Calculated results with some random noise added

Crystal, Symmetry, System, Method, Remark, Result
TiN (titanium nitride), Fm-3m, "migration of the B interstitial, rock-salt", approximate r²SCAN, -, barrier to long-range migration in three dimensions 0.56 eV
low quartz (silica), -, C-P pair (C_O–P_Si), approximate HSE, -, "pair binding energy (C_O^0 + P_Si^+1 → (C_O–P_Si)^+1, energy released on pairing) 0.44 eV"
SiC (silicon carbide), P6_3mc, "diffusion of Si-site Te via Si vacancies, 4H, q=+1, unpaired electrons: 1", approximate r²SCAN, -, E_mig within the (0 0 1) plane 5.73 eV
2H-aluminum nitride, -, S-Zn pair (S_N–Zn_Al), approximate HSE, -, "pair binding energy (neutral defects, energy released on pairing) 5.17 eV"
m-hafnium oxide, -, Mg-Y pair (Mg_Hf–Y_Hf), approximate HSE, the host may rearrange around Mg_Hf–Y_Hf(+1), transition level ε(0/+1) measured from the VBM 0.55 eV
bixbyite In2O3, Ia-3, Al on In's site next to N on O's site, approximate HSE, -, "pair binding energy (Al_In^0 + N_O^+2 → (Al_In–N_O)^+2, energy released on pairing) 0.58 eV"
SnO (tin monoxide), P4/nmm, "migration of the Cl interstitial, tetragonal, q=-1", approximate HSE, -, E_mig within the (0 0 1) plane 0.04 eV
monoclinic zirconia, -, C-Ga pair (C_O–Ga_Zr), approximate HSE, -, transition level ε(+2/+3) measured from the VBM 2.93 eV
HfZrO4, Pc, "Ga on Hf's site next to W on Hf's site, an ordered alloy", approximate HSE, a level of Ga_Hf–W_Hf may be missing, transition level ε(-1/0) measured from the VBM 3.96 eV
Al2O3, R-3c, "Mg migration by the vacancy mechanism, corundum, on Al's site, paired with a vacancy of Al, charge -4", approximate r²SCAN, "1 of the search's elastic bands or relaxations gave no result, which could hide a lower path; The guest and the vacancy have formal charges of one sign, so they may repel, and be kept together only by the definition", E_mig within the (0 0 1) plane 2.76 eV
GaAs (gallium arsenide), F-43m, "diffusion of As-site N via As vacancies, zinc-blende, q=-1", approximate HSE, "The lowest form's or the saddle's largest moves, in the smaller cell and then in HSE06, add up to over 0.8 Å, so HSE06's value is less sure", barrier to long-range migration in three dimensions 2.45 eV
diamond-cubic germanium, Fd-3m, Al-N pair (Al_Ge–N_Ge), approximate HSE, -, "pair binding energy (neutral defects, energy released on pairing) 1.91 eV"
wurtzite GaN, P63mc, F on N's site, approximate HSE, -, transition level ε(0/+2) measured from the VBM 2.67 eV
ZnTe (zinc telluride), F-43m, "migration of the B interstitial, zinc-blende, q=+1", approximate HSE, -, barrier to long-range migration in three dimensions 1.4 eV
hafnon (hafnium silicate), -, P-vacancy pair (P_Si–V_Hf), approximate HSE, the host may rearrange around P_Si–v_Hf(+2); P_Si–v_Hf can rearrange into a lower defect; the host may rearrange around v_Hf(+1), "pair binding energy (P_Si^+1 + V_Hf^+1 → (P_Si–V_Hf)^+2, energy released on pairing) 0.67 eV"
hexagonal lanthanum oxide, -, N-vacancy pair (N_O–V_O), approximate HSE, a level of N_O–v_O may be missing, "pair binding energy (N_O^-1 + V_O^+1 → (N_O–V_O)^0, energy released on pairing) 0.17 eV"